Machine-learning estimates, not calculations

crystal & theory & remark & result \\
\hline
Sn(100) on TiSi2(111) (C54 structure) & surrogate r2SCAN+rVV10 & this method has passed no lab check, and failed one on pairs that react & reversible work per unit area to separate the interface into two free surfaces 1.11 J/m2 \\
CuGaSe$_2$(101) [I$\bar{4}$2d] covered by InGaP$_2$(100) [P$\bar{4}$m2] [zincblende (110)] & surrogate r2SCAN+rVV10 & - & work per unit area to separate the interface into two free surfaces 0.69 J/m2 \\
Ti$_2$GaC(0001) [P6$_3$/mmc] covered by NiAs(10$\bar{1}$1) [P6$_3$/mmc] & surrogate r2SCAN+rVV10 & - & work per unit area to separate the interface into two free surfaces 4.5 J/m2 \\
film of Nb(110) on Ta-terminated TaB$_2$(0001) & surrogate r2SCAN+rVV10 & this method has passed no lab check, and failed one on pairs that react & reversible work per unit area to separate the interface into two free surfaces 5.4 J/m2 \\
Ba$_3$In$_2$O$_6$(001) [I4/mmm] covered by PtP$_2$(100) [Pa$\bar{3}$] & surrogate r2SCAN+rVV10 & - & work per unit area to separate the interface into two free surfaces 1.64 J/m2 \\
Ru(10$\bar{1}$0) [P6$_3$/mmc] covered by Co$_2$Al$_9$(001) [P2$_1$/c] & surrogate r2SCAN+rVV10 & - & work per unit area to separate the interface into two free surfaces 4.76 J/m2 \\
SrSn$_2$As$_2$(0001) [R$\bar{3}$m] covered by MgB$_2$(0001) [P6/mmm] & surrogate r2SCAN+rVV10 & - & work per unit area to separate the interface into two free surfaces 1.59 J/m2 \\
Cu$_3$Ge(100) [Pmmn] covered by YZn(110) [Pm$\bar{3}$m] & surrogate r2SCAN+rVV10 & - & work per unit area to separate the interface into two free surfaces 2.61 J/m2 \\
Ag$_2$BaS$_2$(0001) [P$\bar{3}$m1] covered by Ag$_5$SbS$_4$(010) [Cmc2$_1$] & surrogate r2SCAN+rVV10 & - & work per unit area to separate the interface into two free surfaces 0.48 J/m2 \\
LaCu$_2$(0001) [P6/mmm] covered by IrGe$_4$(0001) [P3$_1$21] & surrogate r2SCAN+rVV10 & - & work per unit area to separate the interface into two free surfaces 2.41 J/m2 \\
Fm-3m Cs2SnCl6(110) on P42/nmc ZrO2(100) & surrogate r2SCAN+rVV10 & - & work per unit area to separate the interface into two free surfaces 0.36 J/m2 \\
Cu$_3$Au(111) [Pm$\bar{3}$m] covered by Ti$_2$GaC(0001) [P6$_3$/mmc] & surrogate r2SCAN+rVV10 & - & work per unit area to separate the interface into two free surfaces 4.13 J/m2 \\
Zn(10$\bar{1}$0) [P6$_3$/mmc] covered by Ta$_3$B$_2$(100) [P4/mbm] & surrogate r2SCAN+rVV10 & - & work per unit area to separate the interface into two free surfaces 3.24 J/m2 \\
Cs$_2$GeF$_6$(110) [Fm$\bar{3}$m] covered by TbZn(100) [Pm$\bar{3}$m] & surrogate r2SCAN+rVV10 & this method failed a lab check: work of separation & work per unit area to separate the interface into two free surfaces 1.67 J/m2 \\
V(110) [Im$\bar{3}$m] covered by YMg(110) [Pm$\bar{3}$m] & surrogate r2SCAN+rVV10 & - & work per unit area to separate the interface into two free surfaces 3.01 J/m2 \\
P63/mmc AuSn(10-11) on R-3m RbErS2(0001) & surrogate r2SCAN+rVV10 & this method failed a lab check: work of separation & work per unit area to separate the interface into two free surfaces 0.44 J/m2 \\